In place of calculations or measurements, all entries below give a machine-learned model's estimate of what the named method would yield. Some random noise has been added.

Property: binding energy (positive if they attract) (between neutral defects); system: the palladium interstitial complexed with platinum at a substitutional site in carbon (Fd-3m, No. 227); surrogate HSE06 hybrid DFT value: about 3.74 eV.
Checked the surrogate HSE06 hybrid DFT association energy for neutral defects (positive means attraction) for the As–N complex (As_{Ga}–N_{i}) in zinc blende gallium antimonide (F-43m) and got about 1.15 eV.
The surrogate HSE06 hybrid DFT prediction for the binding energy Eb (neutral pair from neutral constituents, > 0 is attractive) of substitutional Te on the O site adjacent to the O self-interstitial in rutile germanium(IV) oxide is 1.0 eV.
For substitutional Ti on the Zr site neighboring a Zr-site vacancy in ZrSiO$_{4}$ (I4$_{1}$/amd, #141), the surrogate HSE06 hybrid DFT E$_{bind}$ for neutral pair from neutral constituents (positive if bound) is about 0.30 eV.
The surrogate HSE06 hybrid DFT value of the binding energy (positive if they attract) (between neutral defects) for a phosphorus–yttrium defect pair (P_Si–Y_Si) in beta-Si₃N₄ is 5.1 eV.
Here the binding energy (neutral pair from neutral constituents, > 0 is attractive) for a defect pair of a C-on-O substitution and a C-on-O substitution in sinoite (Si$_{2}$N$_{2}$O) is given by surrogate HSE06 hybrid DFT as 3.4 eV.
Modelling a pair made of substitutional H on the Se site and substitutional Sb on the Se site in ZnSe (zinc(II) selenide) with surrogate HSE06 hybrid DFT, one finds that the E_bind (neutral defects, energy cost of separating the pair) is 0.7 eV.
The table lists the surrogate HSE06 hybrid DFT binding energy (positive if they attract) (between neutral defects) for a fluorine dopant on an oxygen site paired with a molybdenum dopant on a zirconium site in monoclinic ZrO$_2$ as 3.6 eV.
This section concerns a vacancy of P next to Ba on In's site in zinc-blende InP (F-43m), whose binding energy Eb for neutral pair from neutral constituents (positive if bound) in surrogate HSE06 hybrid DFT is about 2.78 eV.
The surrogate HSE06 hybrid DFT functional places the defect-defect binding energy for the sodium-on-W substitution with an extra boron atom on the monolayer as its nearest neighbour in ML WSe₂ (remark: all defects neutral) at about 1.7 eV.
Based on surrogate HSE06 hybrid DFT, the binding energy of the complex (neutral defects, energy cost of separating the pair) for La on Cu's site next to interstitial Zr in Cu2O (Pn-3m) is estimated at 1.8 eV.
The surrogate HSE06 hybrid DFT prediction for the binding energy Eb for neutral pair from neutral constituents (positive if bound) of the manganese-silver pair (Mn_Zn–Agᵢ) in cubic ZnS is about 0.90 eV.
Evaluating the binding energy (positive if they attract) (between neutral defects) for selenium-site hydrogen adjacent to zinc-site tin in zinc blende ZnSe (F$\bar{4}$3m, No. 216) with surrogate HSE06 hybrid DFT gives 3.0 eV.
Note on the Ge_Zr–Va_O center in monoclinic zirconium(IV) oxide: complex binding energy (isolated defects minus complex) for neutral defects with surrogate HSE06 hybrid DFT is 0.7 eV.
This section concerns Sc_In-Hf_i in bixbyite In2O3, whose E_b for neutral pair from neutral constituents (positive means attraction) in surrogate HSE06 hybrid DFT is about 0.3 eV.
Q: What is the surrogate HSE06 hybrid DFT binding energy E_b (neutral pair from neutral constituents, energy released on pairing) for the vacancy–silver complex (V_Mg–Ag_i) in B1 magnesia? A: about 9.8 eV.
